Estimates, from a fitted model

# ML-estimated band gap [electronvolts]; ML-estimated bulk modulus K [GPa]; ML-estimated formation enthalpy [eV/atom]; ML-estimated hardness [gigapascals]; ML-estimated highest phonon frequency [cm⁻¹]
Cu0.75Au0.01Ag0.19InS2 = 1.43 64 -0.59 2.5 341
Ge2O7Rb6 = 4.36 38.0 -2.0 1.9 728
Dy2S2SiN2 = 2.92 102 -1.8 6.7 824
Cr6Ni3Ge2Se14 = 0.56 64 -0.59 3.8 312
Ba4Ti3O10 = 3.43 113 -3.4 6.6 700
Ca4ZnIn4P2S14 = 2.88 42.6 -1.2 2.5 491
Sr3SmV3Te3O18 = 3.06 59 -2.4 4.2 919
Cu1.92C0.018S0.102O0.96 = 2.41 100 -0.59 2.1 737